ML estimates for materials that may not exist

At the ML-r²SCAN with HSE06 band edges level, the point defect As_i in Ga8As7P (No. 216) (in the growth environment that most promotes this defect) (remark: further charges may be stable) shows a defect formation energy at mid-gap of 3.59 eV.
At the ML-r²SCAN with HSE06 band edges level, the point defect O_S in CdS (No. 186) (in the growth environment that most promotes this defect) (remark: further charges may be stable) shows a defect formation energy at mid-gap of 0.56 eV.
At the ML-r²SCAN with HSE06 band edges level, the point defect N_i in Na2HfSi2O7 (No. 2) (in the growth environment that most promotes this defect) (remark: further charges may be stable) shows a defect formation energy at mid-gap of 4.81 eV.
According to an ML model of the study of a defect (r²SCAN, against HSE06's band edges), the point defect Li_Cd in Cd3BeS4 (No. 121) (remark: further charges may be stable) has a mid-gap defect formation energy in the most favourable chemical-potential limit of 0.12 eV.